Machine-learning estimates:

formula  method  remark  eWF [eV]
Bi₃Co gate electrode on a-Al₂O₃, with 4.5 interfacial O atoms per nm²  ML-r2SCAN meta-GGA  a learned potential made the glass; this method failed a lab check  4.89
NbSi gate electrode on a-HfO₂, with 4.5 interfacial O atoms per nm²  ML-r2SCAN meta-GGA  a learned potential made the glass; this method failed a lab check  4.30
IrSb on amorphous HfSiO4 with 2 O/nm² between them  ML-r2SCAN meta-GGA  a learned potential made the glass; this method failed a lab check  5.22
largely disordered MgSr gate electrode on a-HfSiO₄, with 7 interfacial O atoms per nm²  ML-r2SCAN meta-GGA  a learned potential made the glass; this method failed a lab check  3.59
Au₃Nb gate electrode on a-HfSiO₄  ML-r2SCAN meta-GGA  a learned potential made the glass; this method failed a lab check  4.74
largely disordered Ni₃Hf gate electrode on a-SiO₂  ML-r2SCAN meta-GGA  a learned potential made the glass; this method failed a lab check  3.89
Ir₃Pb gate electrode on a-HfO₂  ML-r2SCAN meta-GGA  a learned potential made the glass; this method failed a lab check  4.43
Ru₃Co gate electrode on a-ZrO₂  ML-r2SCAN meta-GGA  a learned potential made the glass; this method failed a lab check  4.50
GaNi on amorphous HfO2  ML-r2SCAN meta-GGA  a learned potential made the glass; this method failed a lab check  4.00
InIr gate electrode on a-ZrO₂, with 4.5 interfacial O atoms per nm²  ML-r2SCAN meta-GGA  a learned potential made the glass; this method failed a lab check  4.82
crystalline Mn gate electrode on a-ZrO₂  ML-r2SCAN meta-GGA  a learned potential made the glass; this method failed a lab check  4.11
Sn₃N gate electrode on a-HfO₂  ML-r2SCAN meta-GGA  a learned potential made the glass; this method failed a lab check  4.16